Rough figures, taken from calculations and perturbed at random

boron arsenide (BAs) [F-43m, cubic], diffusion of the Ge_{B}-V_{B} complex, zinc-blende, 2- charge state | approximate hybrid DFT (HSE06) | migration barrier (in all three dimensions) 3.96 eV